ML-r²SCAN gives Au2YGe (Fm-3m) a bulk resistivity at room temperature of 39.0 uOhm cm.
ML-r²SCAN gives Ga15Rh2Sr2 (P3m1) a bulk resistivity at room temperature of 56 uOhm cm.
ML-r²SCAN gives Y9Ni2Sr (P6/mmm) a bulk resistivity at room temperature of 153 uOhm cm.
ML-r²SCAN predicts that AlNbZr (P63/mmc) has a bulk resistivity at room temperature of 28.3 uOhm cm.
ML-r²SCAN gives NbTiN2 (P4/mmm) a bulk resistivity at room temperature of 21.1 uOhm cm.
ML-r²SCAN gives Be2YC2 (P4/mbm) a bulk resistivity at room temperature of 21.9 uOhm cm.
ML-r²SCAN predicts that BaCa6 (C2/m) has a bulk resistivity at room temperature of 41.2 uOhm cm.
ML-GGA-PBEsol gives Nb9Si4O3 (P31m) a bulk resistivity at room temperature of 72 uOhm cm.
ML-GGA-PBEsol gives MnPdAs (P-62m) a bulk resistivity at room temperature of 68 uOhm cm.
ML-PBEsol with spin–orbit coupling gives Nb4Hf7C10 (Fm-3m) a bulk resistivity at room temperature of 33.8 uOhm cm.
ML-r²SCAN predicts that Pd3MgLa (I4mm) has a bulk resistivity at room temperature of 15.0 uOhm cm.
ML-GGA-PBEsol gives Y13Hf4TiZnCo2 (P4/mmm) a bulk resistivity at room temperature of 160 uOhm cm.
ML-GGA-PBEsol gives Pd5YSe2 (P3m1) a bulk resistivity at room temperature of 95 uOhm cm.
ML-r²SCAN gives SnLu5S4 (I4/m) a bulk resistivity at room temperature of 29.1 uOhm cm.
ML-r²SCAN gives Ba2TmGe2 (I4/mmm) a bulk resistivity at room temperature of 109 uOhm cm.
ML-r²SCAN gives Ru6Ga3Al2Ti2Pa (C2) a bulk resistivity at room temperature of 53 uOhm cm.
ML-GGA-PBEsol predicts that Y2N (R-3m) has a bulk resistivity at room temperature of 34.6 uOhm cm.
ML-r²SCAN gives CoMnZrHf (P4mm) a bulk resistivity at room temperature of 16.8 uOhm cm.
ML-r²SCAN predicts that Pb2Fe2Sr (P4/nmm) has a bulk resistivity at room temperature of 66 uOhm cm.
ML-GGA-PBEsol predicts that MoN (molybdenum mononitride) (P63/mmc) has a bulk resistivity at room temperature of 15.3 uOhm cm.
ML-r²SCAN predicts that PtNi2 (Immm) has a bulk resistivity at room temperature of 3.95 uOhm cm.
ML-r²SCAN gives Rh2NiSb3 (Pnma) a bulk resistivity at room temperature of 34.2 uOhm cm.
ML-r²SCAN predicts that Rh8Mo7Ga2La (C2/m) has a bulk resistivity at room temperature of 63 uOhm cm.
ML-GGA-PBEsol predicts that Nb5O2 (C2/c) has a bulk resistivity at room temperature of 77 uOhm cm.
ML-r²SCAN gives YRh2As2 (I4/mmm) a bulk resistivity at room temperature of 53 uOhm cm.
ML-r²SCAN predicts that Pb3Ag2Mg4 (Pmm2) has a bulk resistivity at room temperature of 22.9 uOhm cm.
ML-r²SCAN gives Ti4La9BaN11 (C2/m) a bulk resistivity at room temperature of 96 uOhm cm.
ML-r²SCAN gives Tl3ZnSc5 (P63/mcm) a bulk resistivity at room temperature of 94 uOhm cm.
ML-r²SCAN gives PdLi2As (F-43m) a bulk resistivity at room temperature of 29.2 uOhm cm.
ML-PBEsol with spin–orbit coupling gives Cr3LaN (Pm-3m) a bulk resistivity at room temperature of 63 uOhm cm.
ML-GGA-PBEsol gives Mg12Sc2N3 (P-3m1) a bulk resistivity at room temperature of 10.9 uOhm cm.
ML-r²SCAN gives RhRu2CuCo2La2 (Pm) a bulk resistivity at room temperature of 79 uOhm cm.